Surrogate-model predictions

Within ML-estimated HSE06 hybrid DFT, a pair made of a substitutional B impurity at the Al site and a substitutional Li impurity at the Al site (B_{Al}–Li_{Al}) in α-Al2O3 (#167) is found to have a binding energy of the complex (positive means attraction) for B_{Al} (q = 0) + Li_{Al} (q = 0) -> (B_{Al}–Li_{Al}) (q = 0) of 1.11 eV.
Nb on Hf's site next to interstitial C in HfO2 (Pca21) was studied in ML-predicted HSE06 hybrid DFT, where its binding energy of the complex (positive means attraction) for Fermi level at the host's own trapped hole's level equals -0.2 eV.
Within surrogate HSE06 hybrid DFT, Cl on C's site next to interstitial Cu in 4H-SiC (P63mc) is found to have a binding energy of the complex (positive means attraction) for neutral defects of 1.69 eV.
As on N's site next to Se on N's site in wurtzite AlN (P63mc) was studied in surrogate HSE06 hybrid DFT, where its binding energy of the complex (positive means attraction) for As_{N} (q = 0) + Se_{N} (q = +1) -> (As_{N}–Se_{N}) (q = +1) equals 0.03 eV.
Within ML-estimated HSE06 hybrid DFT, Ca on In's site next to F on O's site in InGaZnO4 (P2/m) (an ordered alloy) is found to have a binding energy of the complex (positive means attraction) for neutral defects of 3.18 eV.
Within ML-estimated HSE06 hybrid DFT, a pair made of an interstitial Cr atom and an interstitial H atom (Cr_{i}–H_{i}) in diamond cubic Si (#227) is found to have a binding energy of the complex (positive means attraction) for Cr_{i} (q = +1) + H_{i} (q = 0) -> (Cr_{i}–H_{i}) (q = +1) of 1.21 eV.
Within surrogate HSE06 hybrid DFT, In on Zr's site next to Sn on Zr's site in monoclinic ZrO2 (P21/c) is found to have a binding energy of the complex (positive means attraction) for In_{Zr} (q = -1) + Sn_{Zr} (q = -2) -> (In_{Zr}–Sn_{Zr}) (q = -3) of -0.18 eV.
A pair made of a substitutional B impurity at the In site and an interstitial Cu atom (B_{In}–Cu_{i}) in CuAu-I ordered InGaAs2 (#115) (alloy in an ordered configuration) was studied in ML-HSE06 hybrid DFT, where its binding energy of the complex (positive means attraction) for E_F at midgap equals 0.13 eV.
A pair made of a substitutional In impurity at the Ga site and an interstitial Be atom (In_{Ga}–Be_{i}) in beta-Ga2O3 (#12) was studied in surrogate HSE06 hybrid DFT, where its binding energy of the complex (positive means attraction) for In_{Ga} (q = 0) + Be_{i} (q = 0) -> (In_{Ga}–Be_{i}) (q = 0) equals 0.19 eV.
Interstitial Ga next to interstitial vanadium (V, which isn't a vacancy) in wurtzite GaN (P63mc) was studied in estimated HSE06 hybrid DFT, where its binding energy of the complex (positive means attraction) for neutral defects equals 1.84 eV.
A pair made of a substitutional Na impurity at the Si site and an interstitial Na atom (Na_{Si}–Na_{i}) in alpha-quartz SiO2 was studied in ML-predicted HSE06 hybrid DFT, where its binding energy of the complex (positive means attraction) for Na_{Si} (q = +1) + Na_{i} (q = +1) -> (Na_{Si}–Na_{i}) (q = +2) equals 0.29 eV.
A pair made of a substitutional S impurity at the N site and a substitutional Y impurity at the Si site (S_{N}–Y_{Si}) in Si2N2O (#36) was studied in ML-estimated HSE06 hybrid DFT, where its binding energy of the complex (positive means attraction) for E_F at midgap equals 1.28 eV.